At the ML-r2SCAN meta-GGA level, Sn₂MgZrS₅ (Cmc2₁, orthorhombic) shows an effective mass of a hole (m*h) of 0.66 m_0.
According to ML-r2SCAN meta-GGA, the (210) surface of RbBaScMoO₆ (F4̄3m, cubic) has a surface energy of 1.03 J/m².
At the ML-r2SCAN meta-GGA level, Mn2Pd6RhAu3 (Im-3m) shows a room-temperature resistivity of 10.9 μΩ·cm.
According to ML-r²SCAN+U, YCo(BO₃)₂ (P2/c, monoclinic) has an estimated E_gap of 1.93 eV.